Surrogate-model predictions

interface between Cu3Au (111) and aluminium diboride-type yttrium diboride (10−11); ML-estimated r2SCAN+rVV10 (remark: this method has passed no lab check, and failed one on pairs that react); work of separation: 2.8 J/m²
chalcopyrite CuBS2 (101) covered by orthorhombic disilicon dinitride oxide (110); ML-estimated r2SCAN+rVV10; work of separation: 1.18 J/m²
wurtzite-derived Zn2PN3 (100) covered by tetragonal tantalum dioxide (100); ML-estimated r2SCAN+rVV10 (remark: this method failed a lab check: work of separation); work of separation: 0.83 J/m²
cubic ScPd3 (100) covered by fcc copper (100); ML-estimated r2SCAN+rVV10; work of separation: 3.34 J/m²
I4/mmm Bi2O2Se(112) on P-3m1 CaMg2N2(10-11); ML-estimated r2SCAN+rVV10; work of separation: 1.3 J/m²
tetragonal CuBSe2 (101) covered by zircon-type yttrium orthovanadate (100); ML-estimated r2SCAN+rVV10; work of separation: 0.59 J/m²
orthorhombic ScAlN2 (010) [wurtzite (10-10)] covered by hexagonal Ru2B3 (10-12); ML-estimated r2SCAN+rVV10 (remark: this method failed a lab check: work of separation); work of separation: 3.14 J/m²
cubic rubidium hexachlorotellurate (110) covered by hexagonal pentatitanium trisilicide (10-10); ML-estimated r2SCAN+rVV10 (remark: this method failed a lab check: work of separation); work of separation: 2.49 J/m²
half-Heusler TaRuSb (110) covered by orthorhombic germanium selenide (001); ML-estimated r2SCAN+rVV10; work of separation: 1.66 J/m²
Fm-3m Na2Se(110) on Pnnm CaBr2(110); ML-estimated r2SCAN+rVV10; work of separation: 0.37 J/m²
I4/mmm Li2CN2(100) on F-43m BN(110); ML-estimated r2SCAN+rVV10; work of separation: 0.86 J/m²
Fm-3m CaS(100) on I4/mmm Th2N2Te(103); ML-estimated r2SCAN+rVV10; work of separation: 0.88 J/m²
B2 ErMg (111) covered by fcc platinum (111); ML-estimated r2SCAN+rVV10; work of separation: 4.83 J/m²
P6/mmm YGa2(11-20) on R-3 ZnGeO3(0001); ML-estimated r2SCAN+rVV10 (remark: this method failed a lab check: work of separation); work of separation: 1.54 J/m²
cubic cadmium telluride (110) covered by B2 HoRh (110); ML-estimated r2SCAN+rVV10 (remark: this method failed a lab check: work of separation); work of separation: 1.6 J/m²
L12 VIr3 (110) covered by A15 Nb3Au (110); ML-estimated r2SCAN+rVV10; work of separation: 6.06 J/m²
hexagonal beryllium (0001) covered by fluorite-type PtIn2 (111); ML-estimated r2SCAN+rVV10; work of separation: 1.67 J/m²
orthorhombic Cu3Sn (100) covered by α2-Ti3Al (0001); ML-estimated r2SCAN+rVV10; work of separation: 3.55 J/m²
rhombohedral RbYS2 (0001) covered by trigonal zirconium ditelluride (0001); ML-estimated r2SCAN+rVV10 (remark: this method failed a lab check: work of separation); work of separation: 0.33 J/m²
half-Heusler ZrCoBi (100) covered by cubic sodium fluoride (100); ML-estimated r2SCAN+rVV10; work of separation: 0.55 J/m²
Fm-3m TbTe(100) on P4/mmm K2PdCl4(001); ML-estimated r2SCAN+rVV10 (remark: this method failed a lab check: work of separation); work of separation: 0.78 J/m²
cubic cadmium sulfide (110) covered by orthorhombic PbBi2S4 (001); ML-estimated r2SCAN+rVV10; work of separation: 0.47 J/m²
orthorhombic BaAg2 (011) covered by fcc lead (111); ML-estimated r2SCAN+rVV10; work of separation: 1.07 J/m²
cubic strontium sulfide (100) covered by trigonal Ni2In3 (01-11); ML-estimated r2SCAN+rVV10 (remark: this method failed a lab check: work of separation); work of separation: 0.61 J/m²